These notes report only estimates from a machine-learned model of what the named methods would give, not calculations or measurements. Some random noise has been added.

For the Sn(100)/V-ended V2AlC(0001) interface after the addition of 7.0 atoms of B per square nanometre (remark: not checked against measurements), ML-predicted r²SCAN gives the relaxed adhesion energy (work per area to split the interface, minimized over which surface keeps the impurity) as 2.2 J/m^2.
With exchange and correlation described by ML-predicted r²SCAN+rVV10, the relaxed work of separation for Ag(001) deposited over Cl at 1.09 monolayer coverage on Al-ended Ti2AlC(0001) (remark: this method has passed no lab check, and failed one on pairs that react) is 0.40 J/m^2.
Note on Ag(111) in contact with Zr-ended ZrB2(0001) across an interface containing 1.2e15 H atoms per square centimetre (remark: not checked against measurements): relaxed work of separation (cost per unit area of detaching the film, with the impurity on the more favourable face) with ML-predicted r²SCAN is about 1.1 J/m^2.
Here the relaxed separation work for the Cu(001)/4H-type SiC(11-20) interface after the addition of 3.7 atoms/nm² of O (remark: this method failed its lab check) is given by ML-predicted r²SCAN+rVV10 as about 2.8 J/m^2.
ML-predicted r²SCAN relaxed work of separation for Bi(0001) deposited over Al at 12.7 atoms per nm² on YVO4(100) (remark: not checked against measurements): 0.4 J/m^2.
The ML-predicted r²SCAN+rVV10 result for the relaxed separation work (lower of the values for leaving the impurity on the film or on the substrate) of the Ag(111)/Ta3N5(110) junction incorporating an amount of N equivalent to 1/4 ML (remark: this method failed its lab check) is about 0.99 J/m^2.
Applied to the Cu(001)/ZrC(110) interface after the addition of 3.8 atoms/nm² of H (remark: this method has passed no lab check, and failed one on pairs that react), ML-predicted r²SCAN+rVV10 gives the relaxed work of separation (impurity left on the energetically preferred surface) as 2.7 J/m^2.
